# Neural-network predictions for real and hypothetical materials

Within ML-r²SCAN+rVV10, amorphous Si47Fe37P16 oxide (remark: a learned potential made the glass) is found to have a mass per unit volume of 2.93 g/cc. Within ML-RPBE, the (1 0 0) W2Al surface in I4/mmm is found to have a DFT-RPBE OH adsorption energy of -1.33 eV. Within ML-RPBE, the (1 1 0) La2Ni4PdGe3 surface in P4mm is found to have a DFT-RPBE CO adsorption energy of -1.48 eV. amorphous Zr50Si25Sc19Ti6 oxide was studied in ML-r²SCAN+rVV10 (remark: a learned potential made the glass), where its mass per unit volume equals 4.30 g/cc. InPtS3 in P3 was studied in ML-r²SCAN+rVV10, where its estimated Eg equals 0.36 eV. Within ML-r²SCAN+U+rVV10, TiBr2 in P-3m1 (temp. 300 K) is found to have a kL (no isotope scattering) of 5.7 W/(m·K). Pd vacancy diffusion in Pd5Ge3 in I4/mcm (path: the easiest) was studied in ML-r²SCAN on a learned potential's paths, where its migration energy equals 0.68 eV. Within ML-r²SCAN+D3, a-GeSbS (atomic ratio Ge:Sb:S = 18:26:56) (remark: a learned potential made the glass) is found to have an estimated Eg (without band tails) of 1.80 eV. Within ML-r²SCAN+rVV10, Si15H30W15NO10F in P-1 is found to have a mh of 3.5 m_0. a-Zn–W–In–O (30.3 at.% Zn, 8.6 at.% W, 2 at.% In and 59.1 at.% O) was studied in ML-r²SCAN+rVV10 (remark: a learned potential made the glass), where its E equals 72 GPa. Within ML-HSE06, Cs2C2S4 in P21/c is found to have an optical permittivity ε_opt of 3.30. Within ML-HSE06, the (1 0 0) cubic ZrV2O7 surface in Pa-3 (from the bulk band edges) is found to have an ionization potential of 10.07 eV. Within ML-r²SCAN+rVV10, the (10-11) RbZrVGaCl10 surface in P-3m1 (from the bulk band edges) is found to have an ionization potential of 5.76 eV. Within ML-r²SCAN+rVV10 with HSE06 band edges, single-layer PdS2 on a TaN(110) electrode (remark: this method failed a lab check) is found to have a φBn of 1.17 eV. Within ML-r2SCAN, a dilute Sc solute in Al in Im-3m is found to have a solution energy relative to the elemental solute of -1.19 eV. Within ML-r²SCAN on a learned potential's paths, Ni_{i} diffusion in NiRe2O8 in P213 (ion charge: 2, path: the easiest) is found to have a migration energy of 1.30 eV.